Machine-learning estimates, not calculations

Crystal  Functional  Remark  Ideal work of separation [J m⁻²]
hexagonal CaIn₂P₂(0001)/trigonal Pd₃P₂S₈(0001) interface  ML-estimated r2SCAN+rVV10  -  0.6
face-centered cubic Rh(100)/tetragonal ZnGa₂Se₄(100) interface  ML-estimated r2SCAN+rVV10  this method failed a lab check: work of separation  2.3
Li(110) on HfGeO4(001) (scheelite structure)  ML-estimated r2SCAN+rVV10  this method failed a lab check: a work of adhesion's change between two substrates  2.6
Ir(001)/NaCl(001) (rock salt structure)  ML-estimated r2SCAN+rVV10  this method failed a lab check: a work of adhesion's change between two substrates  0.6
cubic ZnS(110)/orthorhombic MgSiN₂(010) interface  ML-estimated r2SCAN+rVV10  -  1
orthorhombic Cr₃C₂(001)/full-Heusler Co₂FeAl(100) interface  ML-estimated r2SCAN+rVV10  -  5.3
cubic LaNi₂(100)/orthorhombic SrCO₃(101) interface  ML-estimated r2SCAN+rVV10  this method failed a lab check: work of separation  1.2
Pd(111)/CaWO₄(001) (scheelite structure)  ML-estimated r2SCAN+rVV10  this method failed a lab check: a work of adhesion's change between two substrates  0.7
orthorhombic CaTi₂O₄(010)/zircon GdVO₄(110) interface  ML-estimated r2SCAN+rVV10  this method failed a lab check: work of separation  2
Ag(001) on N-ended Ta2N(11−21) (ε-Fe2N structure)  ML-estimated r2SCAN+rVV10  this method has passed no lab check, and failed one on pairs that react  1.5
F-43m GaAs(100) on R3m MoS2(0001)  ML-estimated r2SCAN+rVV10  -  0.3
monoclinic ZrTe₃(001)/orthorhombic FeB(210) interface  ML-estimated r2SCAN+rVV10  -  1
cubic YB₁₂(100)/bixbyite Ho₂O₃(100) interface  ML-estimated r2SCAN+rVV10  this method failed a lab check: work of separation  1.5
body-centered cubic K(110)/cubic VH₂(111) interface  ML-estimated r2SCAN+rVV10  -  0.7
face-centered cubic Pb(111)/hexagonal Pm(0001) interface  ML-estimated r2SCAN+rVV10  -  1.8
face-centered cubic Pd(111)/hexagonal TiB₂(101̄1) interface  ML-estimated r2SCAN+rVV10  -  4.2